Crystal	Symmetry	System	Method	E$_{vac}$ − E$_{VBM}$ [eV]
Zn$_4$Hf$_{10}$O$_{23}$F$_2$(101) slab	C2	-	ML-DFT (r2SCAN)	6.71
NaRhS2	P-3m1	(01-11) surface	ML-r²SCAN+rVV10	4.41